Predictions of a model fitted to DFT for known or invented materials (not calculations).

We ran ML-DFT (r2SCAN) on LiSrLaO₃ [Pnma, no. 62] and found that its effective mass of holes is 3.08 m0.
When AlH₂(BH₄) [C2/c, no. 15] is calculated with ML-r2SCAN+rVV10, the effective mass of holes is 1.81 m0.